Machine-learning estimates for known or invented materials

ML-r2SCAN+rVV10 with HSE06 band edges run on Ca6Bi2AsP (P21/c), C on As's site (remark: further charges may be stable) finished: transition level above valence band (0/-1) = 0.66 eV
ML-r2SCAN run on K₃NaAl₂SiPb₂O₁₁ (P1̄) finished: predicted band gap = 2.18 eV
ML-r2SCAN run on Sc₂Al₄In₅AsO₁₉ (P222) finished: shear modulus = 96 GPa
ML-HSE06 with spin–orbit coupling run on interface of In₀.₁₈₇₅Al₀.₁₂₅Ga₀.₆₈₇₅As₀.₆₈₇₅P₀.₃₁₂₅ with InₓAl₁₋ₓP (x = 0.125) grown on AlAs₀.₅P₀.₅(110) (remark: this method failed a lab check) finished: electron barrier from the first layer into the second = -0.29 eV
ML-r2SCAN+rVV10 run on single-layer h-BN in contact with Ir(111) finished: unrelaxed work of separation = 0.44 J/m²
ML-r2SCAN+rVV10 with HSE06 band edges run on V₈N(100) on Cu₂CdSnTe₄(001) (remark: this method failed a lab check) finished: electron barrier = 0.28 eV
ML-r2SCAN run on La3Cd on amorphous Al2O3 (remark: a learned potential made the glass; this method failed a lab check) finished: effective work function = 3.40 eV
ML-r2SCAN run on stack with a mixed oxide of gallium (75%) and thorium (25%) between amorphous SiO₂ and amorphous HfO₂ (remark: a learned potential made the glass; this method failed a lab check; the HfO2 is largely crystalline) finished: threshold shift = 0.017 V